Estimated by a model fitted to DFT

## F-43m GaSb(100) on I4/mmm Ba2ZrO4(001)
estimated r2SCAN+rVV10 results
work of separation: 1.05 J m-2

## HfPdSn (100) (F-43m) grown on KHgF3 (110) (Pm-3m)
estimated r2SCAN+rVV10 results
work of separation: 2.41 J m-2

## Y-terminated YB2 (0001) (aluminium diboride structure)/In (101) interface
estimated r2SCAN+rVV10 results
remark: this method has passed no lab check, and failed one on pairs that react
work of separation: 2.13 J m-2

## HfSiS (001) (P4/nmm) grown on YCu5 (0001) (P6/mmm)
estimated r2SCAN+rVV10 results
work of separation: 1.71 J m-2

## Sr (0001) (P6_3/mmc) grown on Mo (110) (Im-3m)
estimated r2SCAN+rVV10 results
work of separation: 2.08 J m-2

## LaScO3 (001) (Pnma) grown on WSe2 (0001) (P6_3/mmc)
estimated r2SCAN+rVV10 results
work of separation: 0.43 J m-2

## ThSe (100) (Fm-3m) grown on ZrMo2 (100) (Fd-3m)
estimated r2SCAN+rVV10 results
work of separation: 2.42 J m-2

## Co (100) (Fm-3m) grown on BaTe2 (112) (I4/mcm)
estimated r2SCAN+rVV10 results
remark: this method failed a lab check: work of separation
work of separation: 1.58 J m-2

## Ti5Si4 (101) (P4_12_12) grown on ScPt (110) (Pm-3m)
estimated r2SCAN+rVV10 results
work of separation: 2.97 J m-2

## R-3m B(01-12) on Fm-3m Tl2PtCl6(100)
estimated r2SCAN+rVV10 results
work of separation: 1.12 J m-2

## Im-3m Nb(110) on F-43m AlSb(100)
estimated r2SCAN+rVV10 results
remark: this method failed a lab check: work of separation
work of separation: 2.48 J m-2

## LaPd3 (111) (Pm-3m) grown on Ba3Nb2O8 (0001) (R-3m)
estimated r2SCAN+rVV10 results
remark: this method failed a lab check: work of separation
work of separation: 1.26 J m-2

## LaGa2 (10-12) (P6/mmm) grown on Gd2BiO2 (001) (I4/mmm)
estimated r2SCAN+rVV10 results
work of separation: 2.18 J m-2

## Ni3B (010) (Pnma) grown on Nb3S4 (11-20) (P6_3/m)
estimated r2SCAN+rVV10 results
work of separation: 2.54 J m-2

## R-3m KSmS2(10-14) on Cmc21 BaZnF4(010)
estimated r2SCAN+rVV10 results
work of separation: 0.71 J m-2

## P4/mmm FePt(100) on I4/mmm OsAl2(110)
estimated r2SCAN+rVV10 results
remark: this method failed a lab check: work of separation
work of separation: 3.53 J m-2